# Properties predicted by machine learning for materials that may not exist

Crystal  Symmetry  Functional  Result
Zn₇Cd₄Co₁₄Sn₃Rh₁₄  P3m1, trigonal  ML-r²SCAN  spectral reflectance R(λ) at 450 nm 54.6 %
NaNiMg₂  Cmcm, orthorhombic  ML-r2SCAN+rVV10  net magnetization 0.000 Bohr magnetons per atom